{"formula": "Cr2AlC(10-10) [P63/mmc]/GdNbO4(110) [C2/c] contact, coincidence cell 3", "xc": "ML-r2SCAN+rVV10 with HSE06 band edges", "remark": "this method failed a lab check; 4f levels left out", "barrier height ΦBn [eV]": 1.43}
{"formula": "Imm2 Cu2SnTe3(010) on P63/mmc BaAgP(10-10)", "xc": "ML-r2SCAN+rVV10 with HSE06 band edges", "remark": "this method failed a lab check", "barrier height ΦBn [eV]": 0.77}
{"formula": "NiS(02-21) [R3m]/InGaAs2(112) [P-4m2] [zincblende (110)] contact", "xc": "ML-r2SCAN+rVV10 with HSE06 band edges", "remark": "this method failed a lab check", "barrier height ΦBn [eV]": 0.21}
{"formula": "TaAs(001) [I41md]/SrO(100) [Fm-3m] contact", "xc": "ML-r2SCAN+rVV10 with HSE06 band edges", "remark": "this method failed a lab check", "barrier height ΦBn [eV]": 0.46}
{"formula": "Im-3m Ta(110) on R-3c InF3(10-14)", "xc": "ML-r2SCAN+rVV10 with HSE06 band edges", "remark": "this method failed a lab check", "barrier height ΦBn [eV]": 0.56}
{"formula": "Fe(110) [Im-3m]/BaTiO3(110) [P4mm] contact", "xc": "ML-r2SCAN+rVV10 with HSE06 band edges", "remark": "this method failed a lab check", "barrier height ΦBn [eV]": 0.04}
{"formula": "Nb5Si3(110) [I4/mcm]/AgGaS2(110) [I-42d] contact", "xc": "ML-r2SCAN+rVV10 with HSE06 band edges", "remark": "this method failed a lab check", "barrier height ΦBn [eV]": 0.67}
{"formula": "TaN(11-20) [P-6m2]/Cu2CdSiTe4(001) [I-42m] contact", "xc": "ML-r2SCAN+rVV10 with HSE06 band edges", "remark": "this method failed a lab check", "barrier height ΦBn [eV]": 0.69}